Formula & Symmetry & Method & Remark & Result \\
\hline
film of rhodium(111) on tin dioxide (110) (rutile type) & - & ML-r²SCAN+rVV10 & this method failed a lab check & ideal work of separation (W_sep) 1.83 J m-2 \\
NiAs & Cmcm & ML-DFT-r2SCAN & - & modulus of rigidity 50 GPa \\
ZrMo2 on AlGaN2(000-1) & - & ML-DFT-r2SCAN & - & interfacial energy -0.57 J m-2 \\
rhombohedral Ba₂Ra₄P₃Cl₃ & R3̄m & ML-r²SCAN+rVV10 & - & hole mass 5.6 m₀ \\
tetragonal K₅PtAuO₂ & P4/mmm & ML-r²SCAN+rVV10 & - & modulus of rigidity 12.8 GPa \\
amorphous 57.3ZrO₂–34.6HfO₂–8.1Al₂O₃ (mol%) & - & ML-r²SCAN with HSE06's shift & a learned potential made the glass; this method failed a lab check & predicted Tauc optical gap 5.23 eV \\
monoclinic Sr₂GaGeSb & C2 & ML-r²SCAN+rVV10 & - & κL (avg., isotopically pure, 300 K, r2SCAN-BTE) 1.40 W m⁻¹ K⁻¹ \\
amorphous S48Sr47Ti5 oxide & - & an ML model of a learned potential & - & ρ 3.75 g/cm³ \\
Mg23HfW7PoO48 & P-1 & ML-r²SCANh & - & predicted bandgap 2.77 eV \\
trigonal BaPdSO₆ & P312 & ML-DFT-HSE06 & - & ε∞ 4.23 \\
tetragonal TiTa₃Ir₄ & P4/mmm & ML-DFT-r2SCAN & - & predicted bandgap 0.00 eV \\
trigonal CdPdTeO₆ & P3̄1c & ML-r²SCAN+rVV10 & - & electron effective mass m* 1.74 m₀ \\